Machine-learning estimates, not calculations

strontium selenide (100) [Fm-3m] deposited on BaAu2P4(001) [Fddd] | ML-r2SCAN+rVV10 | work of separation per unit area: 0.55 J/m^2
CuAu3(100) [Pm-3m] deposited on tantalum(V) nitride (001) [Cmcm] | ML-r2SCAN+rVV10 (remark: this method failed a lab check: work of separation) | work of separation per unit area: 1.67 J/m^2
CuAl2-structured ditantalum boride (101) covered by scandium(0001) | ML-r2SCAN+rVV10 (remark: this method has passed no lab check, and failed one on pairs that react) | interface separation energy: 3.9 J/m^2
Ta3S2(010) [Aem2] deposited on Zr2InN(0001) [P6_3/mmc] | ML-r2SCAN+rVV10 | work of separation per unit area: 2.32 J/m^2
actinium(111) [Fm-3m] deposited on indium monoselenide (0001) [P6_3/mmc] | ML-r2SCAN+rVV10 (remark: this method failed a lab check: work of separation) | work of separation per unit area: 1.71 J/m^2
Ti5Al2C3(0001) [R-3m] deposited on PrPt2(111) [Fd-3m] | ML-r2SCAN+rVV10 | work of separation per unit area: 3.79 J/m^2
SrMg2Bi2(10-11) [P-3m1] deposited on aluminum tantalate (010) [Pbcn] | ML-r2SCAN+rVV10 | work of separation per unit area: 1.02 J/m^2
vanadium(111) [Im-3m] deposited on lithium hydroxide (001) [P4/nmm] | ML-r2SCAN+rVV10 (remark: this method failed a lab check: work of separation) | work of separation per unit area: 1.15 J/m^2
Fm-3m Au(111) on Pm-3m SrHg(100) | ML-r2SCAN+rVV10 | work of separation per unit area: 2.33 J/m^2
zirconium tritelluride (001) [P2_1/m] deposited on iridium(110) [Fm-3m] | ML-r2SCAN+rVV10 | work of separation per unit area: 2.21 J/m^2
platinum(100) [Fm-3m] deposited on titanium aluminum carbide 312 (0001) [P6_3/mmc] | ML-r2SCAN+rVV10 | work of separation per unit area: 6.79 J/m^2
calcium carbonate (0001) [R-3c] deposited on scandium aluminate (110) [Pnma] | ML-r2SCAN+rVV10 | work of separation per unit area: 1.67 J/m^2
LuMg(100) [Pm-3m] deposited on vanadium nitride (100) [Fm-3m] | ML-r2SCAN+rVV10 | work of separation per unit area: 2.58 J/m^2
scheelite-structured calcium molybdate (001) covered by gallium(010) | ML-r2SCAN+rVV10 (remark: this method failed a lab check: a work of adhesion's change between two substrates) | interface separation energy: 0.52 J/m^2
barium zincate (01-12) [P3_121] deposited on gallium antimonide (100) [F-43m] | ML-r2SCAN+rVV10 | work of separation per unit area: 1.21 J/m^2
iridium oxide (100) [P4_2/mnm] deposited on rubidium chloride (100) [Fm-3m] | ML-r2SCAN+rVV10 (remark: this method failed a lab check: work of separation) | work of separation per unit area: 0.62 J/m^2
molybdenum disilicide-structured molybdenum disilicide (101) covered by CuZn(110) | ML-r2SCAN+rVV10 (remark: this method has passed no lab check, and failed one on pairs that react) | interface separation energy: 2.96 J/m^2
AuSn4(110) [Ccce] deposited on niobium phosphide (001) [I4_1md] | ML-r2SCAN+rVV10 | work of separation per unit area: 3.01 J/m^2
MgAg(100) [Pm-3m] deposited on LuPd(100) [Pm-3m] | ML-r2SCAN+rVV10 | work of separation per unit area: 3.14 J/m^2
niobium(100) [Im-3m] deposited on Cd2GeAs4(001) [Pnma] | ML-r2SCAN+rVV10 (remark: this method failed a lab check: work of separation) | work of separation per unit area: 3.03 J/m^2
FeAl3Si2(001) [Pbcn] deposited on nickel monoboride (010) [Cmcm] | ML-r2SCAN+rVV10 | work of separation per unit area: 3.26 J/m^2
germanium selenide (100) [Pnma] deposited on antimony trisulfide (100) [Pnma] | ML-r2SCAN+rVV10 | work of separation per unit area: 0.27 J/m^2
dimolybdenum carbide (010) [Pbcn] deposited on sodium azide (11-20) [R-3m] | ML-r2SCAN+rVV10 (remark: this method failed a lab check: work of separation) | work of separation per unit area: 1 J/m^2
tungsten(110) [Im-3m] deposited on potassium tetrachloropalladate(II) (001) [P4/mmm] | ML-r2SCAN+rVV10 (remark: this method failed a lab check: work of separation) | work of separation per unit area: 0.2 J/m^2